Estimates for ideal, clean interfaces

formula & method & remark & work of separation [J m-2] \\
\hline
tetragonal TaMoN (001)/orthorhombic Ba$_2$In$_2$O$_5$ (100) & surrogate r2SCAN+rVV10 & this method failed a lab check: work of separation & 2.2 \\